# Estimates from a network trained on simulations for real and hypothetical materials

1. amorphous calcium-aluminum (75 at.% Ca and 25 at.% Al): ML-r2SCAN (remark: a learned potential made the glass; the modulus is about 15% above a fully relaxed glass's) Young's modulus E 22.4 GPa
2. Dy3Cu3AlGe2 (P2_1, No. 4): ML-r2SCAN B0 95 GPa
3. Hg0.4375Cd0.25Mg0.3125Te/Hg0.5Mg0.5S0.25Te0.75 interface, pseudomorphic on In0.5625Ga0.4375Sb(001): ML-HSE06 with spin–orbit coupling (remark: this method failed a lab check) conduction band lineup (Hg0.5Mg0.5S0.25Te0.75 measured from Hg0.4375Cd0.25Mg0.3125Te) -0.10 eV
4. Ca2Nb4CrFeSn4Se4 (Cmcm): ML-r2SCAN estimated electronic band gap 0.00 eV
5. CaBiO2F (P2_1/m, No. 11): ML-HSE06 estimated electronic band gap 3.84 eV
6. La2MgMnO6 (C2/m, No. 12): ML-HSE06 ion-clamped dielectric constant 4.83
7. NbWB2 (Amm2): ML-r2SCAN B0 318 GPa
8. LaIrPO (001) surface (P4/nmm, No. 129): ML-r2SCAN CH3 adsorption energy (r2SCAN) 0.00 eV
9. film of Nb0.7Ga0.3O2.2 on Si: ML-r2SCAN with hybrid band edges (remark: a learned potential made the glass; this method failed a lab check) conduction band discontinuity (Nb0.7Ga0.3O2.2 relative to Si) 0.35 eV
10. AlF3 (R-3c, No. 167), O incorporated on the F sublattice: ML-DD-RSH-CAM (remark: further charges may be stable) (0/-) level relative to the valence band maximum 8.01 eV
11. I4/mmm In(001)/Fm-3m BaS(100) interface: ML-r2SCAN+rVV10 with HSE06 band edges (remark: this method failed a lab check) n-type Schottky barrier height 0.74 eV
12. Au3In/4H-SiC(000-1) Schottky contact: ML-r2SCAN with HSE06 band edges (remark: this method failed a lab check) n-type Schottky barrier height 2.26 eV